Machine-learning estimates, not calculations

Task: estimate the ML-HSE result for Y migration by the vacancy mechanism in SiC in P63mc (4H, on C's site, paired with a vacancy of C, charge -1).
Answer: migration barrier 4.76 eV

Q: What does ML-predicted HSE give for a nearest-neighbor Cuᵢ–Beᵢ pair in β-Ga₂O₃?
A: The binding energy Eb (positive means attraction) for Beᵢ× + Cuᵢ• -> (Beᵢ-Cuᵢ)• is 1.26 eV.

Q: What does ML-HSE give for Ga migration by the interstitial mechanism in Si3N4 in P63/m (β-phase, charge +3)?
A: The migration barrier is 0.12 eV.

Task: estimate the ML-estimated HSE result for a nearest-neighbor P_Zr–N_O pair in ordered Hf₀.₅Zr₀.₅O₂ in Pc (ordered arrangement of the alloy atoms) (remark: shallow levels aren't counted).
Answer: charge-state transition level (0/−2) referenced to the VBM 4.66 eV

Q: What does surrogate HSE give for a nearest-neighbor Hᵢ–F_N pair in hexagonal BN?
A: The binding energy Eb (positive means attraction) for Fermi level in the middle of the gap is 3.93 eV.

Task: estimate the surrogate HSE result for B on Ge's site next to Ga on Ge's site in rutile GeO2 in P42/mnm.
Answer: binding energy Eb (positive means attraction) for B_Ge× + Ga_Ge′ -> (B_Ge-Ga_Ge)′ 0.27 eV

Task: estimate the estimated HSE result for In migration by the interstitial mechanism in ZnSe in F-43m (zinc-blende, charge +3).
Answer: migration barrier 1.22 eV

Q: What does ML-predicted HSE give for a nearest-neighbor Naᵢ–Crᵢ pair in m-HfO₂ (remark: shallow levels aren't counted)?
A: The charge-state transition level (+5/+4) referenced to the VBM is 0.95 eV.